Approximate values from a learned model (not calculations):

AuGeSe₂ (No. 166); ML-r²SCAN; v_l: 3.73 km s⁻¹
As₅Mn₄Pd (No. 123); ML-r²SCAN; v_l: 4.26 km s⁻¹
RbFeCO₆Se (No. 146); ML-r²SCAN+U; v_l: 4.57 km s⁻¹
Pd₁₄SnCrLi₂ (No. 6); ML-r²SCAN; v_l: 4.54 km s⁻¹
Co₃BiO₈ (No. 4); ML-r²SCAN+U; v_l: 5.71 km s⁻¹
CuCd₂V₂O₈ (No. 2); ML-r²SCAN; v_l: 5.01 km s⁻¹
Ac2S2O7 (I41/a); ML-r²SCAN+U; v_l: 4.39 km s⁻¹
Ge₃Te₃Ti (No. 214); ML-r²SCAN+rVV10; v_l: 3.70 km s⁻¹
NLa₁₂ (No. 229); ML-r²SCAN; v_l: 2.88 km s⁻¹
GaTi₅Sb₃ (No. 193); ML-r²SCAN; v_l: 5.67 km s⁻¹
Hg2Mn3O8 (C2/m); ML-r²SCAN+U; v_l: 5.22 km s⁻¹
ErCuB4 (Pbam); ML-r²SCAN; v_l: 7.24 km s⁻¹
RhMn₂Ti (No. 12); ML-r²SCAN; v_l: 5.41 km s⁻¹
Pd₂BaSi₂ (No. 12); ML-r²SCAN; v_l: 4.16 km s⁻¹
Zn₃Ag₂Ga (No. 123); ML-r²SCAN; v_l: 3.69 km s⁻¹
FeHfS₃ (No. 11); ML-r²SCAN; v_l: 4.14 km s⁻¹
Ga₄Cu₃RhSr₂ (No. 115); ML-r²SCAN; v_l: 4.18 km s⁻¹
PdCo₄Pt₅ (No. 123); ML-r²SCAN; v_l: 4.69 km s⁻¹
Co3Al2B2 (Cmmm); ML-r²SCAN+rVV10; v_l: 7.72 km s⁻¹
CdGaRuSe4 (Cm); ML-r²SCAN; v_l: 3.74 km s⁻¹
Pb₅P₃O₁₂F (No. 146); ML-r²SCAN; v_l: 3.35 km s⁻¹
TaAc₂LiS₆ (No. 65); ML-r²SCAN+rVV10; v_l: 4.20 km s⁻¹
Ba₂Sb₂In₃ (No. 12); ML-r²SCAN; v_l: 3.11 km s⁻¹
dimanganese antimonide (No. 189); ML-r²SCAN; v_l: 3.88 km s⁻¹
Zr7Zn3GaNi (R-3); ML-r²SCAN; v_l: 4.75 km s⁻¹
Ba₇Sb₃O₂ (No. 139); ML-r²SCAN+rVV10; v_l: 3.49 km s⁻¹
Cr₅Ge₃ (No. 140); ML-r²SCAN; v_l: 4.75 km s⁻¹
Pt₃Fe₂Y (No. 206); ML-r²SCAN; v_l: 4.26 km s⁻¹
Mn₃LaCa₂Te₃O₁₈ (No. 5); ML-r²SCAN+U; v_l: 6.16 km s⁻¹
Co₄LaB₄ (No. 86); ML-r²SCAN; v_l: 6.96 km s⁻¹
Ba2MgAs2 (Cmc21); ML-r²SCAN+rVV10; v_l: 3.85 km s⁻¹
Sc₃YS₄ (No. 65); ML-r²SCAN; v_l: 6.74 km s⁻¹